thallium gallium disulfide in I4̄2d, (110) facet, from the bulk band edges by ML-r2SCAN → ionization potential (IP) 5.79 eV
BaAg₂Te₂ in P3̄m1, (101̄0) facet, from the bulk band edges by ML-r2SCAN → ionization potential (IP) 3.88 eV
K₃BaYZrSb₄ in P1, (011) facet, from the bulk band edges by ML-HSE06 → ionization potential (IP) 3.21 eV
Rb2AgSb2 in Cmcm, (110) surface, from the bulk band edges by ML-r2SCAN+rVV10 → ionization potential (IP) 2.59 eV
Na₈LaBi₇Te₈Se₈ in C2/c, (101) facet, from the bulk band edges by ML-r2SCAN+rVV10 → ionization potential (IP) 5.06 eV
K₃Ta₃O₆(BO₃)₂ in P6̄2m, (101̄0) facet, from the bulk band edges by ML-HSE06 → ionization potential (IP) 8.03 eV
C12H11N3OS in P-1, (101) surface, from the bulk band edges by ML-r2SCAN → ionization potential (IP) 5.52 eV
MgPr₂CeO₆ in P2₁/c, (010) facet, from the bulk band edges by ML-HSE06 (remark: 4f levels left out) → ionization potential (IP) 6.85 eV
Rb₃YSb₂O₆ in P3̄m1, (112̄1) facet, from the bulk band edges by ML-r2SCAN → ionization potential (IP) 4.19 eV
Mn₂SnSiO₆ in Pna2₁, (010) facet, from the bulk band edges by ML-HSE06 → ionization potential (IP) 6.63 eV
AgDyBr₄ in I4₁/amd, (116) facet, from the bulk band edges by ML-r2SCAN (remark: 4f levels left out) → ionization potential (IP) 6.89 eV
CaSi2B2O8 in P-1, (1-21) surface, from the bulk band edges by ML-r2SCAN → ionization potential (IP) 6.90 eV
low-temperature trithallium lead pentabromide, (001) facet, from the bulk band edges by ML-r2SCAN+rVV10 → ionization potential (IP) 6.13 eV
CsThPa₂O₃N₃ in C2/m, (112) facet, from the bulk band edges by ML-r2SCAN → ionization potential (IP) 3.74 eV
BaNbVO₆ in P3, (101̄0) facet, from the bulk band edges by ML-HSE06 → ionization potential (IP) 8.12 eV
Ba₃LuRu₂O₉ in P6₃/mmc, (0001) facet, from the bulk band edges by ML-HSE06 → ionization potential (IP) 3.01 eV
Y₃InTe₆ in Cmc2₁, (510) facet, from the bulk band edges by ML-r2SCAN → ionization potential (IP) 5.35 eV
MgHfO₂(OH)₂ in P2₁/c, (100) facet, from the bulk band edges by ML-HSE06 → ionization potential (IP) 7.08 eV
NpOCl in R-3m, (01-15) surface, from the bulk band edges by ML-r2SCAN → ionization potential (IP) 3.94 eV
Cu2ZrSe3 in P21/m, (10-1) surface, from the bulk band edges by ML-r2SCAN+rVV10 → ionization potential (IP) 5.04 eV
Be₆Te₃SeO₂ in R3, (32̄1̄2) facet, from the bulk band edges by ML-r2SCAN+rVV10 → ionization potential (IP) 5.67 eV
Ca₄Mg₈Sn₃O₁₅ in Pnma, (001) facet, from the bulk band edges by ML-r2SCAN → ionization potential (IP) 4.44 eV
Cu2O(SeO3) in Cc, (010) surface, from the bulk band edges by ML-HSE06 → ionization potential (IP) 7.39 eV
KGd₃O₂NI₃ in C2/m, (201̄) facet, from the bulk band edges by ML-HSE06 → ionization potential (IP) 5.55 eV
strontium metaantimonate in P3̄1m, (101̄1) facet, from the bulk band edges by ML-r2SCAN → ionization potential (IP) 7.95 eV
C₅H₅AuClOP in Fdd2, (111) facet, from the bulk band edges by ML-r2SCAN → ionization potential (IP) 6.32 eV
BaSc₅Ag₂Ge₄AsS₁₂ in P1̄, (011̄) facet, from the bulk band edges by ML-HSE06 → ionization potential (IP) 5.24 eV
HfZrN₂IBr in P2₁/m, (001) facet, from the bulk band edges by ML-HSE06 → ionization potential (IP) 6.31 eV
SrLa₂Ta₂N₆ in I4/mmm, (103) facet, from the bulk band edges by ML-HSE06 → ionization potential (IP) 3.40 eV
Tb₂ZrS₅ in Pnma, (111) facet, from the bulk band edges by ML-HSE06 (remark: 4f levels left out) → ionization potential (IP) 5.85 eV
Sr5Bi2O10 in Cc, (010) surface, from the bulk band edges by ML-r2SCAN → ionization potential (IP) 4.69 eV
InAs₃O₉ in P2₁/m, (102̄) facet, from the bulk band edges by ML-HSE06 → ionization potential (IP) 9.87 eV